The following values are all machine-learning estimates of the named functional's results, rather than calculations or measurements. Some random noise has been added.

Applied to one Ni atom in place of a host Ge atom paired with a single Hf atom replacing Ge at nearest-neighbour distance in SiGe, surrogate HSE06 gives the complex binding energy (sum of the two neutral formation energies minus that of the neutral pair) as 0.94 eV.
Note that the surrogate HSE06 pair binding energy (energy of the isolated neutral defects minus that of the neutral pair) for the nearest-neighbour pair of an extra Pd atom on the monolayer and an extra W atom on the monolayer in monolayer WSe2 is 1.8 eV.
For reference, the surrogate HSE06 neutral binding energy (referenced to the two isolated neutral defects, positive if pairing is favoured) for a defect pair in α-quartz SiO2 with an extra Nb atom between lattice sites next to Ga on the Si sublattice is about 6.99 eV.
The surrogate r2SCAN interfacial dopant segregation energy for RuO2 on Si(001) with a substitutional Bi atom at the interface (remark: an idealized interface) is -1.57 eV.
Surrogate HSE06 | Si3N4 with Ag at an interstitial site sitting right next to an extra Ti atom between lattice sites (remark: all defects neutral) | defect-pair binding energy | 1.08 eV
Method: surrogate r2SCAN; property: segregation energy (dopant energy at the best interface site minus that inside the semiconductor); structure: the Zn interstitial at the junction of La and Si(110) (remark: an idealized interface); value: -1.8 eV.
Surrogate r2SCAN | the BaSi (relaxed from COD 2311051)/Ge(111) heterointerface hosting the C-on-Ge substitution (remark: an idealized interface) | segregation energy per atom (most stable interface position minus a position inside the semiconductor) | -0.4 eV
Estimated relaxed interfacial work of separation for the CuZn(110)/A-type sesquioxide-type La2O3(0001) junction incorporating a sheet density of 4.3e14 B atoms per cm² (remark: not checked against measurements) (surrogate r2SCAN): about 1.11 J/m2.
Within the surrogate r2SCAN approximation, the segregation energy (best interface site versus semiconductor bulk, negative values favour pile-up) for one N atom in an interstitial position at the interface of Sb on Si(110) (remark: an idealized interface) takes the value -0.3 eV.
The short answer is that the surrogate r2SCAN dopant segregation energy for one B atom in an interstitial position placed at the Ca5Si3 (relaxed from COD 1525743)-on-Ge(111) interface (remark: an idealized interface) is about -3.4 eV.
